| compound | symmetry | case | theory | remark | result |
|---|---|---|---|---|---|
| Hg3S2I2 | C2 | - | ML-DD-r²SCANH with spin-orbit coupling | - | predicted band gap 2.76 eV |
| BaLuAgTe<sub>3</sub> | Cmcm, #63 | Ag vacancy diffusion, ion charge: 1, path: the easiest | ML-r²SCAN+rVV10 on a learned potential's paths | - | migration barrier 1.38 eV |
| F in Cu at 700 K | - | - | ML-DFT (r2SCAN) | - | free energy of segregation to grain boundaries -0.92 eV |
| ScTiPd<sub>6</sub> | P321, #150 | - | ML-DFT (PBEsol) | - | resistivity at 300 K 16.4 μΩ cm |
| Rb<sub>2</sub>Au<sub>3</sub>Sb<sub>5</sub>(130) surface | Ibam, #72 | - | ML-r²SCAN+rVV10 | - | work function 3.74 eV |
| Ag2BaSnSe4(001) [I222]/LiCl(100) [Fm-3m], coincidence cell 2 | - | - | ML-r²SCAN+rVV10 | this method failed a lab check | work of separation 0.20 J/m² |
| Ba<sub>2</sub>NF(10-14) grown on cuprous oxide (111) | - | - | ML-r²SCAN+rVV10 | this method failed a lab check | work of separation 1.52 J/m² |
| Ga<sub>2</sub>Si<sub>4</sub>Ag<sub>4</sub>Ir<sub>5</sub>Rh<sub>5</sub> | P4/mbm, #127 | - | ML-DFT (r2SCAN) | - | shear modulus 73 GPa |
| Ga2(ZrN2)3 | R-3c | (01-12) surface | ML-DFT (r2SCAN) | - | ionization potential 4.71 eV |
| CaHg<sub>2</sub>Te<sub>3</sub>(010) surface | Cc, #9 | - | ML-DFT (r2SCAN) | - | adsorption energy of OOH by r2SCAN 3.71 eV |
| La0.5Y0.5ScO3/LaAl0.25Ga0.75O3 on PbHfO3(001) | - | - | an ML model of a dielectric-dependent hybrid with spin–orbit coupling | this method failed a lab check | hole barrier from the first layer into the second -0.15 eV |
| SrGaSiH(10-11) surface | P3m1, #156 | - | ML-r²SCAN+rVV10 | - | ionization potential 4.00 eV |
| film of tetragonal barium titanate (110) on SrN<sub>2</sub>O<sub>6</sub>(110) | - | - | ML-r²SCAN+rVV10 with HSE06 band edges | - | valence offset (film less substrate) 2.03 eV |
| glassy Al (3.219 g/cm3) | - | - | ML-r²SCAN+rVV10 | a learned potential made the glass | Young's modulus 169 GPa |
| Sc2O3 | Pnma | neutral O vacancy, O-rich | ML-DFT (r2SCAN) | - | defect formation energy 5.74 eV |
| Cd2GaTaN4 | I-4 | Ga vacancy | ML-hybrid DFT (HSE06) | further charges may be stable | transition level above valence band (0/-1) 1.81 eV |
| LiGaGe6 | P61 | Li vacancy, in the growth that favours it most | ML-r²SCAN with HSE06 band edges | further charges may be stable | formation energy with Fermi level in mid gap 0.07 eV |
| C<sub>8</sub>H<sub>14</sub>N<sub>4</sub>S | P-1, #2 | neutral point defect V<sub>N</sub>, nitrogen-rich environment | ML-r²SCAN+rVV10 | - | defect formation energy 1.28 eV |
| BaAg2GeS4 | I-42m | - | ML-DFT (r2SCAN) | - | electronic permittivity by r2SCAN 6.01 |
| YCuSc<sub>4</sub>S<sub>8</sub> | R3m, #160 | - | ML-optB86b-vdW | - | predicted band gap 0.97 eV |
| bismuth in hexagonal close-packed cobalt at 850 K | - | - | ML-DFT (r2SCAN) | - | free energy of segregation to grain boundaries -0.95 eV |
| FeAs<sub>2</sub>O<sub>6</sub> | P-31m, #162 | - | ML-r²SCAN+U | without LO-TO splitting | top optical phonon 735 cm⁻¹ |
| Ga<sub>2</sub>Al<sub>2</sub>P<sub>3</sub>As | C2, #5 | - | ML-r²SCANh | - | predicted band gap 2.21 eV |
| SrSiGe2O6 | P21/c | - | ML-DFT (r2SCAN) | - | energy of formation -2.41 eV per atom |